Formula  Space group  Functional  R2SCAN gap without the coupling [eV]
Zn3Te2Cl2  I213  ML-DFT-r2SCAN  2.62
monoclinic SrAg₂Br₄  C2/m  ML-DFT-r2SCAN  2.67
monoclinic GaRhBr₆  Cm  ML-DFT-r2SCAN  1.69
CsW2(NO2)F14  Pa-3  ML-DFT-r2SCAN  4.54
monoclinic CoAg(SO₄)₂  P2₁/m  ML-DFT-r2SCAN  0.51
rhombohedral Pb₃(NbO₄)Br₃  R3m  ML-DFT-r2SCAN  2.98
UInCl3  Pnma  ML-DFT-r2SCAN  0.85
C8H10S4Se2  C2/c  ML-DFT-r2SCAN  2.35